Properties predicted by machine learning for known or invented materials (not first-principles results):

amorphous Ge47Se36Te17 by ML-r²SCAN+D3 (remark: a learned potential made the glass) => predicted bandgap without tail states 1.29 eV
amorphous S21Sb25Se44Te10 by ML-r²SCAN+D3 (remark: a learned potential made the glass) => predicted bandgap without tail states 1.07 eV
amorphous Al63As30Ti7 oxide by ML-DFT-r2SCAN (remark: a learned potential made the glass) => predicted bandgap with tail states 3.37 eV
amorphous Sb16Se10Te74 by ML-r²SCAN+D3 (remark: a learned potential made the glass) => predicted bandgap without tail states 0.85 eV
amorphous Si0.55Al0.25Sc0.15Y0.05OxNy (N/(N+O) = 0.06) by ML-DFT-HSE06 (remark: a learned potential made the glass) => predicted bandgap with tail states 5.03 eV
amorphous Si0.46Ta0.4Sc0.14OxNy (N/(N+O) = 0.25) by ML-DFT-HSE06 (remark: a learned potential made the glass) => predicted bandgap with tail states 3.71 eV
amorphous SiO2-SrO-TiO2 (37 mol% SrO and 11 mol% TiO2, balance SiO2) by ML-DFT-HSE06 (remark: a learned potential made the glass) => predicted bandgap with tail states 4.70 eV
amorphous Ga21S79 by ML-r²SCAN+D3 (remark: a learned potential made the glass) => predicted bandgap without tail states 1.65 eV
amorphous As9Ge19Se47Te25 by ML-DFT-HSE06 (remark: a learned potential made the glass) => predicted bandgap without tail states 1.88 eV
amorphous Ga13Si14Te35Se38 by ML-r²SCAN+D3 (remark: a learned potential made the glass) => predicted bandgap without tail states 1.31 eV
amorphous S77Sc23 oxynitride with 40% N by ML-DFT-r2SCAN (remark: a learned potential made the glass) => predicted bandgap with tail states 2.72 eV
amorphous S66Se34 by ML-r²SCAN+D3 (remark: a learned potential made the glass) => predicted bandgap without tail states 2.19 eV
amorphous As19Ga21Ge26S34 by ML-r²SCAN+D3 (remark: a learned potential made the glass) => predicted bandgap without tail states 1.59 eV
amorphous Bi11Ga5Se9Te75 by ML-r²SCAN+D3 (remark: a learned potential made the glass) => predicted bandgap without tail states 0.93 eV
amorphous La0.78Mg0.22O1.39 by ML-DFT-HSE06 (remark: a learned potential made the glass) => predicted bandgap with tail states 4.63 eV
amorphous Sb83Y17 oxynitride with 36% N by ML-DFT-HSE06 (remark: a learned potential made the glass) => predicted bandgap with tail states 2.68 eV
amorphous Si0.53La0.47OxNy (N/(N+O) = 0.13) by ML-DFT-HSE06 (remark: a learned potential made the glass) => predicted bandgap with tail states 4.79 eV
amorphous Ge24Se60Te16 by ML-r²SCAN+D3 (remark: a learned potential made the glass) => predicted bandgap without tail states 1.53 eV
amorphous Ge11S26Te63 by ML-r²SCAN+D3 (remark: a learned potential made the glass) => predicted bandgap without tail states 1.07 eV
amorphous Si16S84 by ML-r²SCAN+D3 (remark: a learned potential made the glass) => predicted bandgap without tail states 2.70 eV
amorphous S29Ge6Se65 by ML-r²SCAN+D3 (remark: a learned potential made the glass) => predicted bandgap without tail states 1.87 eV
amorphous As30Ga41S7Sb9Se13 by ML-DFT-HSE06 (remark: a learned potential made the glass) => predicted bandgap without tail states 1.86 eV
amorphous Ga0.83Sc0.17OxNy (N/(N+O) = 0.27) by ML-DFT-HSE06 (remark: a learned potential made the glass) => predicted bandgap with tail states 3.39 eV
amorphous As0.5S0.5 by ML-r²SCAN+D3 (remark: a learned potential made the glass) => predicted bandgap without tail states 1.92 eV